Surrogate-model predictions

Crystal & Theory & Remark & Work of separation W$_{sep}$ [J/m^2] \\
\hline
La (0001) [P6$_3$/mmc] grown on Bi$_2$Te$_3$ (0001) [R$\bar{3}$m] & ML-predicted r2SCAN+rVV10 & this method failed a lab check: work of separation & 1.89 \\
V$_3$B$_2$ (110) [P4/mbm] grown on HfO$_2$ (100) [P4$_2$/nmc] & ML-predicted r2SCAN+rVV10 & this method failed a lab check: work of separation & 2.25 \\